Predictions of a model fitted to DFT for known or invented materials:

Compound & Space group & Theory & Quasi-static Q$_{LSPR}$ (−ε$_{1}$/ε$_{2}$) at 633 nm \\
\hline
tetragonal Pd$_{4}$Au$_{4}$Sb & #139 & ML-r2SCAN & 0.47 \\
cubic CaIn$_{2}$ & #225 & ML-r2SCAN & 0.31 \\
ZrTa2S9 & P21/m & ML-r2SCAN & 0.00 \\
hexagonal Ce$_{4}$SeS$_{3}$ & #194 & ML-r2SCAN & 0.61 \\
tetragonal La$_{2}$AgZn$_{4}$In$_{3}$ & #115 & ML-r2SCAN & 0.13 \\
orthorhombic Ba$_{3}$MgZn$_{7}$ & #63 & ML-r2SCAN & 0.54 \\
Ho2Au17 & P-1 & ML-r2SCAN & 0.98 \\
cubic MgRhPtAl & #216 & ML-r2SCAN & 0.26 \\